Estimates, from a fitted model

For each compound: ML-estimated thermal conductivity [W/(m K)]; ML-estimated formation enthalpy [eV/atom]; ML-estimated bulk modulus [gigapascals]
Ir1 Mg2 O4: 6.7 -2.12 161
Fe2 Hg2 La1 Mg3: 8.3 -0.17 64
ZnBr3: 1.15 -0.92 10.9
B1.06Yb0.94Ge2O7: 4.26 -2.60 126
BaZrSe3 (barium zirconium selenide): 0.79 -1.89 61
Ce1 O1 S2 Sb1: 0.91 -1.90 68
SnCl4: 1.25 -1.07 8.1
Yb7Ag0.15Au2.85: 3.45 -0.59 40.7
Cs1 Nd1 Te4 [P4/nbm, #125]: 0.80 -1.11 28.2
Hf1 K4 O16 S4: 1.31 -2.15 28.7
Fe2 Na3 Ni4 Se14 Zr3: 1.25 -0.95 45.7
Li0.88Na0.01Ag0.09InTe2: 1.53 -0.65 26.8
O4 Pt1 Sr2: 2.85 -2.21 130
Cl11 Er3 Zn1: 0.93 -2.35 23.4
Br2 O5 Y4: 3.59 -3.62 77
Ca0.42Sr0.58F2: 4.08 -4.23 72
As10 Ba4 Ge3 Ti1 Zn3: 1.31 -0.71 51
Rb2KEuCl6: 1.13 -2.35 17.7
Cu3NbTe3.9Se0.1: 2.90 -0.35 34.9
InSnTeBr5: 0.64 -0.81 15.5
Cl1 F12 Sr2 Ta1: 0.95 -3.11 37.9
Br9 Cs3 Sc2: 0.56 -2.11 14.3
N2 O7 Pt2: 6.7 -0.30 41.3
Cu3NbS3.95Se0.05 [P-43m]: 3.90 -0.72 43.9
Hf2Zr2TiS10: 3.05 -1.68 38.2
Mn3 Sn2 Te6 [P-31c, #163]: 1.15 -0.39 28.9
Eu1 La2 Se4: 1.04 -2.30 64
NaGa2AgSe4: 0.87 -0.75 41.1
CsK2Cl3: 1.82 -2.28 17.2
K3Gd3Sn3Bi2Te15: 0.51 -0.81 24.8
AlTl2As2F15: 0.99 -2.52 19.4
Ge0.95Cu0.05O2: 14.4 -1.91 88